Estimated by a model fitted to DFT

## HfO2 [Pca21], complex of P on the Hf sublattice and the Nb_Hf substitutional defect at nearest-neighbour separation
ML-estimated HSE06 results
remark: shallow levels aren't counted
transition level above valence band (+1/-1): 4.15 eV

## 4H-SiC, 1NN complex of F occupying one C site with Mg substituting for Si
ML-predicted HSE06 results
fixed-charge binding energy for F_C(+3) + Mg_Si(-2) → F_C–Mg_Si(+1): 4.32 eV

## monoclinic Ga2O3, 1NN complex of the Be_Ga substitutional defect with Mo substituting for Ga
ML-predicted HSE06 results
remark: shallow levels aren't counted
transition level above valence band (+2/+1): 1.79 eV

## ZrO2 [P42/nmc], Ag interstitial with charge +1, tetragonal
surrogate HSE06 results
hopping barrier for long-range diffusion: 1.53 eV

## wurtzite AlN, La substituting for Al adjacent to Li at a site normally held by Al
ML-HSE06 results
binding energy for E_F pinned at mid-gap: 0.27 eV